Machine-learning estimates, not calculations

| Compound | Symmetry | Case | Theory | Result |
|---|---|---|---|---|
| HfO₂ | Pca2₁, #29 | Ca_Hf–P_O center | estimated HSE06 | binding energy of the complex for Fermi level at the host's own trapped hole's level (positive if bound) 1.55 eV |
| c-Si | - | Bi_Si–Clᵢ center | estimated HSE06 | binding energy of the complex for (Bi_Si–Clᵢ)⁰ formed from Bi_Si⁰ + Clᵢ⁰ (positive if bound) 0.58 eV |